# Approximate values from a learned model for materials that may not exist (not first-principles results)

[ML-r2SCAN] Cu1 Mo1 P6 Sb24 Si32 (No. 1): mass density = 4.19 g/cm3